Surrogate-model predictions for possibly hypothetical materials.

Within ML-r2SCAN+rVV10, La9In3B6Te4Se3 (space group P-1) is found to have a highest plasma frequency of 1.84 eV.
SrGa4In3 (space group P4/mmm) was studied in ML-r²SCAN, where its Poisson ratio equals 0.381.